Estimated by a model fitted to DFT

Compound & Functional & Remark & Work of separation [J/m²] \\
\hline
Rh(111) on TiSi2(010) (C49 structure) & surrogate r2SCAN+rVV10 & this method has passed no lab check, and failed one on pairs that react & 4.88 \\